Estimates, from a fitted model

Columns: ML-estimated Young modulus [gigapascals]; ML-estimated enthalpy of formation ΔH_f [eV/at.]
F (fluorine): 9 -0.22
Dy2Bi6Ge3O18: 100 -1.9
TiSiGe2: 180 -0.35
Hf0.04Pt0.96: 180 -0.11
Ti0.7W0.3C: 519 -0.77
Ti0.97In0.03: 120 -0.04
TiTeH12N4: 21 -0.37
NbBHN: 290 -0.75
BiAsMo2O8: 80 -1.7
V0.85Ti0.15: 110 -0.04
Ta0.2Fe0.8: 250 -0.10
Tm3TaS7: 100 -1.9
Gd2SrB2O7: 140 -3.4
Sr0.92Ba0.08GeTeO6: 140 -2.1
FeAlRh: 190 -0.59
Pd0.6Rh0.4: 220 0.03
Ti0.52V0.48C: 480 -0.77
Ce2GdHg: 49 -0.33
Be0.97Ni0.03 (P63/mmc): 270 -0.07
SiPSe2: 23 -0.37
Fe0.1Al0.9: 140 -0.14
Ba1.94O4SnSr0.06: 140 -2.7
TeO (tellurium monoxide): 58 -0.8
Ba2Ca2Bi2Se: 51 -1.4